Machine-learning estimates, not calculations

1. ZrSi2(010) (Cmcm)/Pb(110) (Fm-3m): ML-r2SCAN+rVV10 work of separation 1.8 J/m2
2. YF3(010) (Pnma)/BaBiO3(111) (C2/m): ML-r2SCAN+rVV10 work of separation 1 J/m2
3. I4/mmm NbGa3(101) on R-3c Ni3C(01-12): ML-r2SCAN+rVV10 work of separation 4.1 J/m2
4. HfO2(111) (Fm-3m)/CsAgO(110) (I4/m): ML-r2SCAN+rVV10 work of separation 0.4 J/m2